To the reader: each result here is what a machine-learned model estimates the named functional would give, not a calculation or measurement. Some random noise has been added.

The relaxed work of adhesion that ML-estimated r2SCAN assigns to TiN(001) deposited over 7.5e14 F atoms per square centimetre on SiC(110) (zinc blende structure) (remark: not checked against measurements) is about 0.97 J/m².
According to ML-estimated r2SCAN, the relaxed interfacial work of separation for a film of CoAl(110) on TaN(11-20) (ε-TaN structure) with an amount of F equivalent to 3/4 ML at the interface (remark: not checked against measurements) equals 0.23 J/m².
For the Mo(110)/rock salt-type KCl(001) junction incorporating B at a coverage of 0.75 ML (remark: not checked against measurements), we find the ML-estimated r2SCAN relaxed interfacial work of separation to be about 0.0 J/m².
In this work, the relaxed work of separation (impurity left on the energetically preferred surface) for RuAl(110)/rhombohedral oxyfluoride-type YOF(0001) with H at an areal density of 12.1 nm^-2 between film and substrate (remark: not checked against measurements) at the ML-estimated r2SCAN level is about 0.0 J/m².
The ML-estimated r2SCAN+rVV10 relaxed work of adhesion for the interface between Ag(111) and Si-ended A15-type V3Si(111) containing 4.4e14 F atoms per square centimetre (remark: this method has passed no lab check, and failed one on pairs that react) is 0.92 J/m2.
According to ML-estimated r2SCAN+rVV10, the interfacial work of separation (both surfaces relaxed, impurity retained by the one that binds it more strongly) for Ru(0001) on zircon-type YVO4(110) with H impurities at 6.3e14 cm⁻² where the two meet (remark: this method failed a lab check: a work of adhesion's change between two substrates) equals 0.8 J/m².
Checked the ML-estimated r2SCAN interfacial work of separation for the Bi(0001)/MnP-type NiGe(011) junction incorporating 8.4e14 O atoms per square centimetre (remark: not checked against measurements) and got 0.7 J/m².
If ML-estimated r2SCAN is used for La2SiO5(100) (X1 oxyorthosilicate structure) covered first with O at 5.7 atoms per nm² and then with Pb(111) (remark: not checked against measurements), the resulting relaxed work of separation (impurity left on the energetically preferred surface) is 0.90 J/m².
For Ag(111) on ReB2(11-20) (rhenium diboride structure) with C at 4.7 atoms per nm² between them (remark: not checked against measurements), we find the ML-estimated r2SCAN relaxed separation work to be 1.6 J/m².
We consider the Ni(111)/ZrO2(111) (baddeleyite structure) boundary decorated with F at a dose of 5.1e14 cm^-2 (remark: this method failed a lab check: a work of adhesion's change between two substrates), for which the ML-estimated r2SCAN+rVV10 work of separation is 1.5 J/m².
